Calculated results with some random noise added

Formula & Symmetry & Case & Functional & Binding energy E$_{b}$ ($\mathrm{Si_{Hf}}^{0}$ + $\mathrm{O_{i}}^{2-}$ → ($\mathrm{Si_{Hf}}$-$\mathrm{O_{i}}$)$^{2-}$, positive means attraction) [eV] \\
\hline
monoclinic HfO2 & P21/c & Si on Hf's site next to interstitial O & approximate DFT-HSE06 & 1.09 \\